Estimates for ideal, clean interfaces

{"formula": "Be(0001) on GaN(11−20) (wurtzite structure)", "xc": "ML-predicted r2SCAN+rVV10", "remark": "this method failed its lab check", "work of separation [J/m²]": 1.9}
{"formula": "R3̄m RbSmSe₂(0001)/R3̄m CsICl₂(112̄0) interface", "xc": "ML-predicted r2SCAN+rVV10", "work of separation [J/m²]": 0.3}
{"formula": "Fm3̄m HfB₁₂(100)/P4/nmm CaHCl(001) interface", "xc": "ML-predicted r2SCAN+rVV10", "remark": "this method failed a lab check: work of separation", "work of separation [J/m²]": 0.57}
{"formula": "P3̄m1 TiTe₂(0001)/P4₂/mnm IrO₂(100) interface", "xc": "ML-predicted r2SCAN+rVV10", "work of separation [J/m²]": 0.55}
{"formula": "P3̄1c Ti₃O(0001)/P6₃/mmc V₂AlC(0001) interface", "xc": "ML-predicted r2SCAN+rVV10", "work of separation [J/m²]": 5.33}
{"formula": "Pm3̄m NdCd(100)/R3̄m LiPb(101̄1) interface", "xc": "ML-predicted r2SCAN+rVV10", "work of separation [J/m²]": 1.85}
{"formula": "Pnma NiSi(001) on P-62m Pd2Ge(10-10)", "xc": "ML-predicted r2SCAN+rVV10", "work of separation [J/m²]": 2.98}
{"formula": "Fm3̄m Th(111)/Fm3̄m Co₂FeAl(100) interface", "xc": "ML-predicted r2SCAN+rVV10", "work of separation [J/m²]": 4.22}
{"formula": "Fm3̄m VN(100)/P6₃/mmc MnTe(101̄0) interface", "xc": "ML-predicted r2SCAN+rVV10", "remark": "this method failed a lab check: work of separation", "work of separation [J/m²]": 0.59}
{"formula": "Pm-3m HoHg(100) on Pm-3m ZrRh3(100)", "xc": "ML-predicted r2SCAN+rVV10", "work of separation [J/m²]": 4.2}
{"formula": "Im3̄m Mo(110)/Cmc2₁ Si₂N₂O(010) interface", "xc": "ML-predicted r2SCAN+rVV10", "remark": "this method failed a lab check: work of separation", "work of separation [J/m²]": 2.69}
{"formula": "Pm-3n Nb3Ge(110) on Pm-3m VTc(110)", "xc": "ML-predicted r2SCAN+rVV10", "work of separation [J/m²]": 4.95}
{"formula": "Mg(0001)/α-silicon nitride-type Si₃N₄(101̄0) interface", "xc": "ML-predicted r2SCAN+rVV10", "remark": "this method failed its lab check", "work of separation [J/m²]": 2.25}
{"formula": "P6₃/mmc PdTe(0001)/F4̄3m InP(111)B interface", "xc": "ML-predicted r2SCAN+rVV10", "remark": "this method failed a lab check: work of separation", "work of separation [J/m²]": 1.87}
{"formula": "P6/mmm YB₂(101̄1)/Im3̄m W(110) interface", "xc": "ML-predicted r2SCAN+rVV10", "work of separation [J/m²]": 3.88}
{"formula": "P6₃/mmc Co(0001)/I4/mmm WSi₂(101) interface", "xc": "ML-predicted r2SCAN+rVV10", "work of separation [J/m²]": 4.3}
{"formula": "Pt(111)/Mo₂N(101) interface", "xc": "ML-predicted r2SCAN+rVV10", "remark": "this method has passed no lab check, and failed one on pairs that react", "work of separation [J/m²]": 3.96}
{"formula": "Fe(110) on VN(110) (rock salt structure)", "xc": "ML-predicted r2SCAN+rVV10", "remark": "this method has passed no lab check, and failed one on pairs that react", "work of separation [J/m²]": 4.24}
{"formula": "P6₃/mmc Er(101̄0)/Cmcm YGe₃(010) interface", "xc": "ML-predicted r2SCAN+rVV10", "work of separation [J/m²]": 3.36}
{"formula": "R3m RbIO3(11-20) on Cc Ga2Se3(010)", "xc": "ML-predicted r2SCAN+rVV10", "work of separation [J/m²]": 0.56}
{"formula": "Na(110)/PdCoO₂(011̄2) interface", "xc": "ML-predicted r2SCAN+rVV10", "remark": "this method has passed no lab check, and failed one on pairs that react", "work of separation [J/m²]": 1.45}
{"formula": "P6₃/mmc V₂AlC(0001)/Pm3̄n V₃Sn(100) interface", "xc": "ML-predicted r2SCAN+rVV10", "work of separation [J/m²]": 4.61}
{"formula": "Fm-3m HfC(100) on R-3 BaSnF6(01-12)", "xc": "ML-predicted r2SCAN+rVV10", "remark": "this method failed a lab check: work of separation", "work of separation [J/m²]": 1.07}
{"formula": "Pm3̄m PrCd(111)/P3̄m1 Ta₂C(0001) interface", "xc": "ML-predicted r2SCAN+rVV10", "work of separation [J/m²]": 2.96}
{"formula": "Pm3̄m NdCd(100)/R3̄c LaCuO₃(101̄4) interface", "xc": "ML-predicted r2SCAN+rVV10", "work of separation [J/m²]": 5.65}
{"formula": "Fm3̄m LaTe(100)/Fm3̄m MgS(100) interface", "xc": "ML-predicted r2SCAN+rVV10", "remark": "this method failed a lab check: work of separation", "work of separation [J/m²]": 0.56}
{"formula": "Pnma Cr₃C(010)/Pm3̄m LuMg(100) interface", "xc": "ML-predicted r2SCAN+rVV10", "work of separation [J/m²]": 3.92}
{"formula": "P4/mmm TaRu(101)/R3̄ BaSnF₆(011̄2) interface", "xc": "ML-predicted r2SCAN+rVV10", "remark": "this method failed a lab check: work of separation", "work of separation [J/m²]": 2.22}
{"formula": "P6₃/mmc Co(101̄1)/Fd3̄m Si(111) interface", "xc": "ML-predicted r2SCAN+rVV10", "remark": "this method failed a lab check: work of separation", "work of separation [J/m²]": 3.56}
{"formula": "F-43m NbRuSb(100) on F-43m AlSb(100)", "xc": "ML-predicted r2SCAN+rVV10", "work of separation [J/m²]": 2.25}
{"formula": "Au(111) on Li2O(111) (antifluorite structure)", "xc": "ML-predicted r2SCAN+rVV10", "remark": "this method failed a lab check: a work of adhesion's change between two substrates", "work of separation [J/m²]": 0.64}
{"formula": "I4/mcm BaTe2(112) on Fm-3m TbN(100)", "xc": "ML-predicted r2SCAN+rVV10", "work of separation [J/m²]": 0.68}